Estimates, from a fitted model

# ML-estimated thermal conductivity [W/(m K)]; ML-estimated characteristic Debye temperature [K]; ML-estimated highest phonon frequency [cm⁻¹]; ML-estimated compression modulus [GPa]; ML-estimated rigidity modulus [GPa]
HgS2Sr = 0.87 199 310 41 19.3
NiPb3 (Im-3) = 15.3 138 150 55 17.7
Ba9Mn4Bi9 = 0.90 145 190 29 16.4
Zr1.12Ir0.98Sb0.828Y0.072 = 4.23 270 240 160 64
Zr0.77Ti0.23CoSb = 11.6 393 270 130 80
YGdSe2O = 1.61 259 420 79 37.3
RbCu4Sb2 = 14.1 196 210 47 18.8
NaLa(CrO4)2 = 2.53 341 940 70 24.6
MgZnHg2S4 = 0.94 219 370 60 20.2
AuBiSBr2 (Cmcm) = 0.491 127 320 28 11.0
Cs2Na12Mg2Ni3H24 = 1.81 368 1400 23 15.8
SrDy6Si2Se14 = 0.71 235 400 61 28.9
LiRh6As4 (P-6m2) = 10.9 309 360 170 58
Ir(BrO3)4 = 1.97 211 960 20 12.5
Ga4Bi3S10 = 1.08 224 400 34 19.9
Ag2GeO3 (silver metagermanate) = 1.15 231 790 79 17.7
LiAlS2 (lithium aluminum disulfide) = 10.4 420 470 50 23.4
In2Se2S = 1.45 184 330 30 14.4
Si2.85Ge0.15N3.71O0.22 = 23.6 897 1100 220 116
MnDyAs (P4/nmm) = 2.78 291 240 80 50
Ba3InSb3 = 0.77 173 160 30 17.8
MnISe3 = 1.21 163 270 22 12.2
Mg2Ge0.28Si0.72 = 4.00 541 280 54 47.6
NbAgPt3O9 = 4.75 309 780 150 51